These calculated values have been blurred a little, so none is exact

When Al occupying one Hf site paired with the V_O defect at nearest-neighbour distance in monoclinic HfO2 is calculated with approximate HSE06, the binding energy of the pair in charge state -1 is -0.15 eV.
When a silicon atom occupying a gallium site paired with zinc on the gallium site in crystalline InGaZnO4, with Ga and Zn ordered in rows is calculated with approximate HSE06, the energy released by the reaction Si_Ga(+1) + Zn_Ga(-1) → Si_Ga–Zn_Ga(0) is 0.71 eV.